README: all listed values are machine-learned estimates of what the stated method would give and should not be cited as calculations or measurements. Some random noise has been added.

The entry for the bismuth–zirconium complex ($\mathrm{Bi_{Si}}$–$\mathrm{Zr_{i}}$) in diamond cubic Si records the ML-predicted HSE binding energy of the complex (positive if bound) for neutral pair from neutral constituents as 0.47 eV.
The ML-predicted HSE number for the binding energy (positive if they attract) (between neutral defects) of a sulfur–boron defect pair (SGe–BGe) in zinc-blende Si0.5Ge0.5 (an ordered alloy) is 1.13 eV.
For a system consisting of one nitrogen atom in an interstitial position at the plane of contact between Hf5Ge3 and SiGe(100) (remark: an idealized interface), the ML-predicted r²SCAN segregation energy (energy change on moving the dopant from inside the semiconductor to its most stable interface site) is about -3.0 eV.
According to ML-predicted HSE, the stepwise interstitial binding energy for diamond-cubic Ge (Fd-3m) containing the Fe_i defect attached to the dopant-decorated vacancy C3V (remark: all defects neutral) equals 3.2 eV.
With ML-predicted r²SCAN, the segregation energy for the ErSi/Ge(100) interface with a single oxygen interstitial (remark: an idealized interface) is -3.0 eV.
The entry for the C_Ge substitutional defect at the YB2/Ge(100) interface (remark: an idealized interface) records the ML-predicted r²SCAN interface segregation energy (lowest-energy interface site minus semiconductor bulk site) as -0.5 eV.
Within the ML-predicted r²SCAN+rVV10 approximation, the relaxed separation energy per unit area for the Ni(001)/In2O3(110) (bixbyite structure) interface with a sheet density of 9.6e14 boron atoms per cm² (remark: this method failed a lab check: a work of adhesion's change between two substrates) takes the value about 2.73 J m⁻².
Here the binding energy (positive if they attract) (between neutral defects) for an In_Zn-Hfᵢ pair in cubic ZnTe is given by ML-predicted HSE as 0.36 eV.
At the ML-predicted HSE level, the binding energy of the complex for neutral pair from neutral constituents (positive means attraction) for interstitial Pd neighboring a Cu-for-W substitution in 2H-WS2 is 1.9 eV.
Note that the ML-predicted r²SCAN+rVV10 work of separation (relaxed separated slabs minus the joined interface, per unit area, with the impurity on its preferred side) for an interface holding 0.81 ML of fluorine between TiAl(101) and BeAl2O4(101) (olivine structure) (remark: this method failed a lab check: a work of adhesion's change between two substrates) is 0.7 J m⁻².
For the total binding energy (energy released on assembling the neutral cluster from isolated neutral defects) for a vacant site bordered by one In and one As in substitutional positions in diamond-cubic Ge (Fd-3m), the ML-predicted HSE value is 2.9 eV.
For the dopant-decorated vacancy TeSb2V in silicon-I (remark: all defects neutral), the ML-predicted HSE overall binding energy is 6.5 eV.
With ML-predicted HSE, the association energy (isolated defects minus complex) for neutral defects for Br_{Ge}–H_{i} in zinc blende Si0.5Ge0.5 (ordered alloy) is 1.9 eV.
In this work, the segregation energy (minimum dopant energy over interface sites minus its energy within the semiconductor) for interstitial lithium at the Ge(110) face beneath a layer of Sb (arsenic type) (remark: an idealized interface) at the ML-predicted r²SCAN level is -1.2 eV.
The ML-predicted HSE value of the incremental interstitial binding energy for the complex formed when a single sulfur interstitial joins the BeV complex in diamond-cubic germanium (remark: all defects neutral) is 4.3 eV.
System: the Pt(111)/HfO2(001) (baddeleyite structure) interface after the addition of 2.8e14 fluorine atoms per square centimetre (remark: this method failed a lab check: a work of adhesion's change between two substrates); functional: ML-predicted r²SCAN+rVV10; relaxed interfacial work of separation: 1.6 J m⁻².
